Predictions of a model fitted to DFT for known or invented materials (not first-principles results):

With ML-r2SCAN, we obtain for Pr8ScNi2Te2S6 in R-3m a bulk modulus of 77 GPa. Calculations on Se₇₁As₂₉ glass with ML-r2SCAN+rVV10 (remark: a learned potential made the glass) yield a Young's modulus of 13.6 GPa. With ML-r2SCAN+U+rVV10, we obtain for the (3 2 1) surface plane of Cs₃CoBr₅ (cesium cobalt bromide) in I4/mcm (from the bulk band edges) an ionization potential of 6.20 eV. With ML-r2SCAN+rVV10, we obtain for stage-1 LiC₆ a bulk modulus of 164 GPa.